The numbers that follow are not calculations or measurements: all are machine-learned estimates of what the specified method would give. Some random noise has been added.

Using ML-predicted r2SCAN, we find that the best-site segregation energy (interface minus semiconductor interior) for Bi at a site normally held by Si at the Pt/Si(111) interface (remark: an idealized interface) is -1.38 eV.
ML-predicted HSE06 puts the binding energy for CdTe with a single F atom replacing Te sitting right next to the Au interstitial (remark: all defects neutral) at 1.3 eV.
Question: For the 1NN complex of S on the N sublattice with Au occupying one Al site in wurtzite AlN (remark: all defects neutral), what is the defect-defect binding energy in ML-predicted HSE06? Answer: 4.7 eV.
What does ML-predicted HSE06 give for the binding energy (cost of moving the two defects far apart, all species neutral) of Se on the Te sublattice and one Bi atom in place of a host Te atom on neighbouring sites in CdTe (F-43m)? 0.18 eV.
Checked the ML-predicted HSE06 binding energy for Br at a site normally held by C as a nearest neighbour of N at a site normally held by C in 3C-SiC (remark: all defects neutral) and got 1.58 eV.
Our ML-predicted HSE06 estimate of the pair binding energy for the Mg_Ge substitutional defect next to one Na atom in an interstitial position in GeO2 (P42/mnm) (remark: all defects neutral) is 4.6 eV.
The ML-predicted r2SCAN result for the dopant segregation energy (best interface site relative to the semiconductor interior, negative if the interface is preferred) of an interstitial Au atom at the junction of Os (hcp) and Ge(110) (remark: an idealized interface) is about -2.7 eV.
With the ML-predicted HSE06 functional, the pairing energy (isolated neutral defects minus neutral pair, positive if bound) for a pair of adjacent defects in Ge (Fd-3m) comprising the Zr_i defect and N at an interstitial site works out to 2.7 eV.
For CuPd(110) on delafossite-type PdCoO2(01-12) with P at a dose of 5.8e14 cm^-2 where the two meet (remark: this method has passed no lab check, and failed one on pairs that react), we find the ML-predicted r2SCAN+rVV10 relaxed separation work (lower of the values for leaving the impurity on the film or on the substrate) to be about 1.5 J/m2.
Question: For a layer of Sn(100) on a substrate of ZnO(10-10) (wurtzite structure) with 6.0 Al atoms per square nanometre sandwiched between them (remark: not checked against measurements), what is the relaxed work of separation in ML-predicted r2SCAN? Answer: 1.12 J/m2.
Result for the Ta(110)/C-ended Ti3AlC(111) (antiperovskite structure) junction incorporating Cl at an areal density of 13.9 nm^-2 (remark: not checked against measurements), ML-predicted r2SCAN level, relaxed separation work: 2.29 J/m2.
The value we adopt for the ML-predicted HSE06 pair stabilization energy (energy saved by combining two neutral defects into a neutral complex) of substitutional Ru immediately neighbouring a substitutional Mg atom in germanium is 1.02 eV.
Within ML-predicted HSE06, the pair binding energy for a defect pair in In0.5Ga0.5As, with In and Ga in alternate (001) planes (the real alloy is mostly random) with interstitial C next to the Li_i defect (remark: all defects neutral) comes to 0.6 eV.
